Learned estimates of DFT results (not first-principles results):

At the ML-DFT-r2SCAN level, La4O3(GaO3)2 in P2_1/c shows a predicted minimum direct band gap of 4.30 eV.
At the ML-DFT-r2SCAN level, Sr2CdGe2O7 in P-42_1m shows a predicted minimum direct band gap of 3.52 eV.
According to ML-r2SCAN+U, MgNiGe2O6 in C2/c has a predicted minimum direct band gap of 3.04 eV.
According to ML-r2SCAN+rVV10, ordered Mg0.25Zn0.375Hg0.375Te in P1 has a predicted minimum direct band gap of 1.10 eV.